Machine-learning estimates, not calculations

crystal; symmetry; case; method; result
ferroelectric orthorhombic hafnium oxide; -; (Oᵢ + Mg_Hf) complex; ML-estimated HSE06; binding energy of the complex (Mg_Hf[−2] + Oᵢ[−2] ⇌ (Mg_Hf–Oᵢ)[−4], > 0 is attractive) -0.19 eV
4H-silicon carbide; #186; (Ti_Si + Cu_C) complex; ML-HSE06; binding energy of the complex (Cu_C[+1] + Ti_Si[0] ⇌ (Cu_C–Ti_Si)[+1], > 0 is attractive) 0.85 eV